| formula | symmetry | functional | hole effective mass mp* [m_0] |
|---|---|---|---|
| P20H16Cu2Cl4S21V8 | P-1 | ML-r2SCAN+rVV10 | 13.3 |
| RaVGe2O6 | R-3 | ML-r2SCAN+U | 11.5 |